Estimated by a model fitted to DFT

* α-quartz silicon dioxide (P3_221), Y-Cr pair (Y_Si–Cr_i): estimated HSE06 (remark: shallow levels aren't counted) acceptor ionization energy (0/-) 5.85 eV
* bixbyite indium sesquioxide, Ag-vacancy pair (Ag_In–V_In): ML-HSE06 (remark: shallow levels aren't counted) trap level Et − Ev (2+/+) 0.27 eV
* cubic diamond (carbon), Ni-H pair (Ni_C–H_i): ML-estimated HSE06 (remark: shallow levels aren't counted) acceptor ionization energy (0/-) 2.51 eV
* 4H-silicon carbide, vacancy-K pair (V_C–K_i): ML-predicted HSE06 (remark: shallow levels aren't counted) trap level Et − Ev (2+/+) 1.14 eV